Q: What does ML-hybrid DFT (HSE06) give for orthorhombic lanthanum(III) molybdate in Pbcn, #60 (remark: without LO-TO splitting)?
A: The highest phonon wavenumber at q = 0 (without LO–TO splitting) is 1000 1/cm.

Q: What does ML-r2SCAN with HSE06's shift give for amorphous Ag30S70 (remark: a learned potential made the glass; this method failed a lab check)?
A: The estimated optical band gap (Tauc) is 1.2 eV.

Q: What does ML-DFT (r2SCAN) give for Zn as a dilute alloying solute in cubic rhodium in Fm-3m, #225?
A: The solution enthalpy referenced to the pure solute element is -0.6 eV.

Task: estimate the ML-r2SCAN+rVV10 result for the O-ended PdCoO₂ (0001) (delafossite structure)/NiAl (110) interface (remark: this method failed a lab check).
Answer: W_sep 3.3 J/m2